At the ML-r²SCAN level, HfRh6In5 (Cmmm) shows a states at Fermi level of 0.32 per eV per atom.

At the ML-r²SCAN level, YIrGa4 (Cmcm) shows an interband ε2 (1 eV) of 40.